Calculated results with some random noise added

approximate HSE06 predicts that a vacant N site and the S-on-N substitution side by side in wurtzite AlN [P63mc] has a transition level above valence band (0/-1) of 5.07 eV.
approximate HSE06 gives the Mg_Hf-Sr_Hf pair in polar orthorhombic HfO2 (remark: the host may rearrange around Mg_Hf–Sr_Hf(0); the host may rearrange around Mg_Hf(0)) a binding energy (attraction positive) for Mg_Hf(0) + Sr_Hf(0) → Mg_Hf–Sr_Hf(0) of 2.09 eV.
approximate HSE06 gives C at a Ge site next to C replacing a Ge atom in diamond-cubic Ge a binding energy in the neutral charge state of -0.71 eV.
approximate HSE06 gives the nearest-neighbour configuration of a single S atom replacing O and substitutional N on the O site in wurtzite ZnO (remark: N_O–S_O can rearrange into a lower defect) a transition level above valence band (+3/+2) of 0.35 eV.